Surrogate-model predictions

{"formula": "baddeleyite-type HfO2", "case": "O interstitial neighboring Na at the Hf position (O_i–Na_Hf)", "xc": "ML-estimated HSE06", "binding energy for Na_Hf^{-} + O_i^{0} ⇌ (Na_Hf–O_i)^{-} (positive means attraction) [eV]": 1.53}
{"formula": "4H-SiC", "case": "vanadium at the Si position neighboring Ti at the Si position", "xc": "ML-HSE06", "binding energy for Ti_Si^{0} + vanadium_Si^{+} ⇌ (Ti_Si–vanadium_Si)^{+} (positive means attraction) [eV]": 0.19}